Approximate values: calculated results with some random noise added.

Q: What is the approximate r2SCAN (Ansatz, unrelaxed, k points: 4) segregation energy relative to the bulk for P_Si at the a-Ni0.50Si0.50/Si contact (plane 2, site 1, 4 Si neighbours, sample 3)? A: about -0.8 eV.
Property: Em along [0 0 1]; system: Ca_i migration in polar orthorhombic HfO2 (+2 charge state) (remark: r2SCAN's barrier changed by +0.47 eV from the smaller supercell to the larger, so it may not be converged in the cell's size); approximate hybrid DFT (HSE06) value: 2.1 eV.
For In0.3125Ga0.6875Sb/AlSb on GaSb(001), the CBO (AlSb relative to In0.3125Ga0.6875Sb) expected from approximate HSE06+SOC is about 0.4 eV.
Going by approximate hybrid DFT (HSE06), the association energy for neutral pair from neutral constituents (> 0 is attractive) for the complex formed by O on the N site and Si on the B site in h-BN (P6_3/mmc) should be about 3.2 eV.
